Estimated by a model fitted to DFT

| Compound | Theory | Remark | Work of separation [J/m²] |
|---|---|---|---|
| BiI3(0001) (R-3) on Sb2Te3(0001) (R-3m) | surrogate r2SCAN+rVV10 | - | 0.3 |
| Pt3Sn(111)–layered boron nitride-type BN(0001) interface | surrogate r2SCAN+rVV10 | this method failed its lab check | 0.4 |
| Nb(110) on Y-ended YB2(0001) (aluminium diboride structure) | surrogate r2SCAN+rVV10 | this method has passed no lab check, and failed one on pairs that react | 2.6 |
| Tm(0001) (P63/mmc) on Cu3Au(111) (Pm-3m) | surrogate r2SCAN+rVV10 | - | 3.4 |
| Cu3Au(111)–B-terminated Mo2B(001) interface | surrogate r2SCAN+rVV10 | this method has passed no lab check, and failed one on pairs that react | 3.2 |
| K(110)–CoSi(001) interface | surrogate r2SCAN+rVV10 | this method has passed no lab check, and failed one on pairs that react | 1.3 |
| RuAl(110) on Al2O3(11−20) (corundum structure) | surrogate r2SCAN+rVV10 | this method failed a lab check: a work of adhesion's change between two substrates | 1.8 |
| LiPb(11-20) (R-3m) on NbGe2(10-10) (P6222) | surrogate r2SCAN+rVV10 | - | 1.6 |